Machine-learning estimates, not calculations

wurtzite GaN, hafnium–zirconium complex (Hf_Ga–Zr_Ga) by surrogate HSE06 => binding energy Eb (positive means attraction) for (Hf_Ga-Zr_Ga)^+ formed from Hf_Ga^+ + Zr_Ga^+ + e⁻ -0.19 eV
m-HfO2, rhenium–tantalum complex (Re_Hf–Ta_Hf) by ML-predicted HSE06 => binding energy Eb (positive means attraction) for (Re_Hf-Ta_Hf)^3+ formed from Re_Hf^2+ + Ta_Hf^+ -0.35 eV
h-BN, beryllium–chlorine complex (Be_i–Cl_i) by ML-predicted HSE06 => binding energy Eb (positive means attraction) for EF = Ev + Eg/2 2.29 eV
bixbyite Sc2O3, lutetium–nitrogen complex (Lu_Sc–N_i) by ML-HSE06 => binding energy Eb (positive means attraction) for (Lu_Sc-N_i)^- formed from Lu_Sc^0 + N_i^- 0.19 eV
diamond cubic Si (Fd-3m), Se on Si's site next to interstitial Cu by estimated HSE06 => binding energy Eb (positive means attraction) for (Se_Si-Cu_i)^2+ formed from Se_Si^+ + Cu_i^+ -0.14 eV
zircon-type ZrSiO4, beryllium–germanium complex (Be_Si–Ge_Zr) by surrogate HSE06 => binding energy Eb (positive means attraction) for (Be_Si-Ge_Zr)^+ formed from Be_Si^+ + Ge_Zr^0 0.75 eV
ZrHfO4 (#7), gallium–zinc complex (Ga_Zr–Zn_Hf), ordered alloy phase by ML-estimated HSE06 (remark: shallow levels aren't counted) => (3−/−) level's depth below the conduction band minimum 4.1 eV
B4 ZnO, arsenic–sulfur complex (As_Zn–S_O) by estimated HSE06 (remark: shallow levels aren't counted) => (2+/3+) level relative to the valence band maximum 1.11 eV
beta-Ga2O3, molybdenum–oxygen complex (Mo_Ga–O_i) by surrogate HSE06 => binding energy Eb (positive means attraction) for (Mo_Ga-O_i)^2+ formed from Mo_Ga^2+ + O_i^0 0.27 eV
4H-SiC, oxygen–lithium complex (O_C–Li_i) by ML-predicted HSE06 => binding energy Eb (positive means attraction) for p-type limit, EF = Ev -0.86 eV
Y2O3 (#206), Na_i diffusion, bixbyite, +1 charge state by ML-r2SCAN => migration barrier 1.43 eV
θ-Al2O3 (C2/m), Cl on O's site next to interstitial Mn by ML-estimated HSE06 => binding energy Eb (positive means attraction) for (Cl_O-Mn_i)^4+ formed from Cl_O^+ + Mn_i^3+ -1.41 eV
zincblende GaAs, phosphorus–gallium complex (P_Ga–Ga_i) by surrogate HSE06 (remark: shallow levels aren't counted) => (+/3+) level relative to the valence band maximum 0.33 eV
Mo (#229), migration of the Be_Mo–Va_Mo pair, bcc by ML-estimated r2SCAN => migration barrier 1.3 eV
2H-WSe2 (#194), lanthanum–carbon complex (La_W–C_i) by ML-estimated HSE06 => binding energy Eb (positive means attraction) for (La_W-C_i)^0 formed from La_W^- + C_i^+ 1.62 eV
Cu2O (#224), Ga_i diffusion, cuprite, +1 charge state by ML-estimated r2SCAN => migration barrier 0.47 eV
SnO (#129), W_i diffusion, tetragonal, +6 charge state by estimated r2SCAN => migration barrier 1.51 eV
sinoite (Si2N2O), gallium–iron complex (Ga_O–Fe_i) by ML-HSE06 => binding energy Eb (positive means attraction) for neutral pair from neutral constituents 2.5 eV
BAs (#216), Cr_i diffusion, zinc-blende, +1 charge state by surrogate HSE06 => migration barrier 2.07 eV
C (#227), interstitial vanadium diffusion, diamond-cubic, -1 charge state by ML-predicted r2SCAN => migration barrier 3.12 eV
monoclinic ZrO2 (#14), hafnium–cobalt complex (Hf_Zr–Co_i) by surrogate HSE06 => binding energy Eb (positive means attraction) for (Hf_Zr-Co_i)^+ formed from Hf_Zr^0 + Co_i^+ 0.01 eV
zinc-blende InP (F-43m), B on In's site next to interstitial P by ML-estimated HSE06 => binding energy Eb (positive means attraction) for (B_In-P_i)^0 formed from B_In^0 + P_i^0 0.96 eV
ZnGaInO4 (#10), silicon–tin complex (Si_O–Sn_In), ordered alloy phase by estimated HSE06 (remark: shallow levels aren't counted) => (5+/7+) level relative to the valence band maximum 0.63 eV
wurtzite AlN (#186), magnesium–manganese complex (Mg_Al–Mn_Al) by ML-HSE06 (remark: shallow levels aren't counted) => (0/+) level's depth below the conduction band minimum 4.46 eV